Values estimated by a neural network for possibly hypothetical materials

| compound | functional | remark | n-type Schottky barrier height [eV] |
|---|---|---|---|
| tetragonal FePt(101) on a hexagonal MoTe2(0001) substrate | ML-r²SCAN+rVV10 with HSE06 band edges | this method failed a lab check | 0.37 |
| I4/mmm ZrAl3(001) on Ibam SiS2(110) | ML-r²SCAN+rVV10 with HSE06 band edges | this method failed a lab check | 0.95 |
| orthorhombic Mo2C(010) on a tetragonal SnO2(100) substrate | ML-r²SCAN+rVV10 with HSE06 band edges | this method failed a lab check | -0.35 |
| Im-3m Ta(100) on R-3c LaAlO3(11-20) | ML-r²SCAN+rVV10 with HSE06 band edges | this method failed a lab check | 0.97 |